Wherever a method is named below, the value is a machine-learned estimate of what it would give, not a calculation or measurement. Some random noise has been added.

For the segregation energy (dopant energy at the best interface site minus that inside the semiconductor) of interstitial Pd at the interface between TaRh3 (relaxed from COD 1537859) and Ge(110) (remark: an idealized interface), estimated r2SCAN yields -1.74 eV.
The estimated r2SCAN+rVV10 relaxed separation work for an overlayer of In(101) on N-ended ε-Fe2N-type Ta2N(-12-11) with 8.8e14 atoms/cm² of B at the buried interface (remark: this method has passed no lab check, and failed one on pairs that react) is 1.6 J/m².
For the nearest-neighbour pair of an extra Cu atom between lattice sites and Au substituting for Hf in HfO2 (P21/c), we find the estimated HSE06 neutral-pair binding energy to be 4.7 eV.
For the complex binding energy (sum of the two neutral formation energies minus that of the neutral pair) of a single La atom replacing Ge with an extra Zr atom between lattice sites as its nearest neighbour in SiGe, ordered as zinc blende (the real alloy is random), estimated HSE06 yields 2.3 eV.
This section concerns an extra B atom between lattice sites in the first coordination shell of substitutional Sr on the Si site in silicon, whose pair binding energy (neutral charge states, negative if unbound) in estimated HSE06 is 3.3 eV.
